NaIn(CN2)2 in Pm | ML-r2SCAN | vibrational Helmholtz energy A_vib at 50 K 100.8 meV atom⁻¹